Estimates for ideal, clean interfaces

When a film of Im-3m Cr(110) on I-42d CuPN2(110) is calculated with estimated r2SCAN+rVV10 (remark: this method failed a lab check: work of separation), the work of separation is 3.6 J/m2.
When a film of Pm-3m Ba3SnO(100) on F-43m AlP(100) is calculated with estimated r2SCAN+rVV10 (remark: this method failed a lab check: work of separation), the work of separation is 2.1 J/m2.
When a film of I4_1/amd WB(001) on P4/mmm MnPd(101) is calculated with estimated r2SCAN+rVV10, the work of separation is 3.4 J/m2.
When a film of Im-3m Na(111) on Fd-3m PrMg2(111) is calculated with estimated r2SCAN+rVV10, the work of separation is 0.9 J/m2.
When a film of Pm-3m ThRh3(100) on F-43m AlAs(100) is calculated with estimated r2SCAN+rVV10 (remark: this method failed a lab check: work of separation), the work of separation is 4.2 J/m2.
We ran estimated r2SCAN+rVV10 on a film of Pm-3n Nb3Sn(100) on I4/mcm Hf2Ge(101) and found that its work of separation is 3.7 J/m2.
We ran estimated r2SCAN+rVV10 on a film of P2_1/m Nb2Se3(10-1) on Pmmn CrSBr(001) (remark: this method failed a lab check: work of separation) and found that its work of separation is 0.3 J/m2.
We ran estimated r2SCAN+rVV10 on a film of Pm-3m NbIr3(110) on P-4m2 InGaSb2(100) [zincblende (110)] (remark: this method failed a lab check: work of separation) and found that its work of separation is 3 J/m2.